Surrogate-model predictions

ordered Hf0.5Zr0.5O2 (Pc), Si_Zr-Ta_Hf complex, modeled as an ordered alloy; ML-predicted HSE (remark: shallow levels aren't counted); transition level above valence band (-4/-5) 5.49 eV